Values estimated by a neural network (not calculations).

Compound; Symmetry; Case; Method; Result
Ba₇LaO₈; Fm-3m; -; ML-r²SCAN+rVV10; predicted band gap 0.00 eV
ordered In₀.₅Al₀.₅; P6₃/mmc; -; ML-r²SCAN, quasi-harmonic to first order; average linear CTE at 300 K (r2SCAN) 21.3 10⁻⁶/K
La₅Ni₂As; I4/mcm; -; ML-DFT-r2SCAN; free-carrier plasma frequency 2.16 eV
HfTi₂O₆; P4₂/mnm; (001) surface plane; ML-DFT-r2SCAN; γ_surf 1.24 J m-2